## Sr2MgAu3Zn4 (P-4m2, tetragonal)
ML-r2SCAN meta-GGA results
enthalpy of formation: -0.48 eV/atom

## Pd7SnAs2S2 (I4/mmm, tetragonal)
ML-r2SCAN meta-GGA results
enthalpy of formation: -0.40 eV/atom

## Al3Ag3Hg2Se6O19 (P-1, triclinic)
ML-r2SCAN meta-GGA results
enthalpy of formation: -1.28 eV/atom

## Sc2Ag3CuGe4 (P-4m2, tetragonal)
ML-r2SCAN meta-GGA results
enthalpy of formation: -0.22 eV/atom